ML estimates for possibly hypothetical materials (not simulated directly).

[an ML model of a learned potential] a-Ge0.1As0.26Sb0.2Te0.44: density = 5.57 g/cm³
[ML-r2SCAN] Ca2W2N5 [No. 12]: plasma frequency = 1.83 eV
[ML-r2SCAN] BaGaC9 [No. 6]: formation energy = -0.12 eV/atom
[ML-r²SCAN with HSE06 band edges] Ti3Au/N-terminated diamond(100) interface (remark: this method failed a lab check): electron barrier = 3.45 eV